All results below come from a machine-learned surrogate that estimates what the named method would give; none is a calculation or measurement. Some random noise has been added.

At the estimated r2SCAN level, the segregation energy (negative when the best interface site is more stable than a site inside the semiconductor) for the Fe interstitial placed at the Re-on-Ge(001) interface (remark: an idealized interface) is -2.97 eV.
The table lists the estimated r2SCAN interface segregation energy (lowest-energy interface site minus semiconductor bulk site) for interstitial Sc at an interface site in the GdSi2 (ThSi2 type)/Si(110) stack (remark: an idealized interface) as about -2.8 eV.
Using estimated r2SCAN, we find that the interface segregation energy for one Ni atom in an interstitial position at the Ti2Cu3 (relaxed from COD 1525232)/Ge(001) interface (remark: an idealized interface) is about -2.3 eV.
Density functional theory with estimated r2SCAN puts the segregation energy (minimum dopant energy over interface sites minus its energy within the semiconductor) for one Pd atom in an interstitial position at the boundary between Si(111) and a film of Ga (remark: an idealized interface) at -1.53 eV.
Modelling the Mg_Si substitutional defect placed at the LaGe-on-Si(001) interface (remark: an idealized interface) with estimated r2SCAN, one finds that the bulk-to-interface transfer energy (dopant energy at the best interface site minus that in the semiconductor) is -2.2 eV.
Note that the estimated r2SCAN segregation energy (energy change on moving the dopant from inside the semiconductor to its most stable interface site) for the S interstitial at the plane of contact between PtGe and Si(001) (remark: an idealized interface) is -3.4 eV.
System: Au2Ga on Si(110) with an interstitial vanadium atom at the interface (remark: an idealized interface); functional: estimated r2SCAN; solute segregation energy (energy with the dopant at its preferred interface site less that with it in the semiconductor): about -1.33 eV.
The entry for substitutional N at the interface of Ir on Si(111) (remark: an idealized interface) records the estimated r2SCAN segregation energy (negative when the best interface site is more stable than a site inside the semiconductor) as -1.6 eV.
The estimated r2SCAN number for the segregation energy (minimum dopant energy over interface sites minus its energy within the semiconductor) of the C_i defect at the junction of LaB6 and Si(001) (remark: an idealized interface) is -2.6 eV.
Estimated r2SCAN interfacial segregation energy (energy at the preferred interface site, taking the semiconductor interior as zero) for an extra N atom between lattice sites at the Si(111) face beneath a layer of ErS (relaxed from COD 1527342) (remark: an idealized interface): -2.1 eV.
Question: For Al on the Ge sublattice where CoSi meets Ge(111) (remark: an idealized interface), what is the minimum segregation energy (interface minus semiconductor interior, at the most favourable site) in estimated r2SCAN? Answer: -0.8 eV.
Result for the Sc3Si5/SiGe(110) heterointerface hosting one Fe atom in an interstitial position (remark: an idealized interface), estimated r2SCAN level, segregation energy per atom (most stable interface position minus a position inside the semiconductor): about -3.3 eV.
The interface segregation energy that estimated r2SCAN assigns to substitutional Al at an interface site in the TaSi2 (CrSi2 type)/Ge(110) stack (remark: an idealized interface) is about -0.40 eV.
